Estimates, from a fitted model

For each compound: ML-estimated band gap energy [eV]; ML-estimated average atomic volume [Å³]; ML-estimated highest phonon frequency [wavenumbers]
Cu0.1Cd0.9Cl = 2.39 26 270
Pb₀.₉₂Co₀.₀₈O = 2.06 18.7 510
Tl₂Zn₀.₀₅Hg₀.₉₅GeTe₄ (I4̄2m) = 0.54 31 210
Mg₂.₇Mn₀.₃HgTe₄ = 1.75 33 280
TlAs₀.₀₆Bi₀.₉₄SeS (R3̄m) = 0.28 28 220
Sr₀.₀₇Pb₀.₉₃Se (Fm3̄m) = 0.34 29 54
AgCuSbSe₄ = 0.71 24 240
Ga₁.₂Sb₀.₈Te₀.₀₆ = 0.73 26 230
PbSe₀.₁S₀.₉ = 0.45 26 95
ZnAg2GeTe4 = 0.80 30 220
CaB2S4 = 3.64 18.4 840
Yb₀.₈₅Fe₀.₁₅Bi₂ClO₄ = 2.18 16.2 620
CsHgAs₀.₉₄P₀.₀₆S₃ = 2.42 29 450
EuB66 = 1.18 7.8 1300
DyAl₃(BiO₃)₄ = 3.54 13.1 810
TiCo₀.₃Ni₀.₇O₃ = 2.27 10.2 740